EuAu2Al [Pnma, No. 62], neutral Al vacancy defect by ML-DFT-r2SCAN -> net moment change per monovacancy (ΔM_vac) 0.181 μ_B